{"formula": "AlCuP2Se6", "sg": "C2, #5", "xc": "ML-r2SCAN+rVV10", "remark": "without LO-TO splitting", "highest Γ-point phonon frequency [cm^-1]": 471}